Learned estimates of DFT results for real and hypothetical materials.

Q: What does ML-r²SCAN+rVV10 give for Cd2HgTe3 [#119]?
A: The shear modulus G is 13.0 GPa.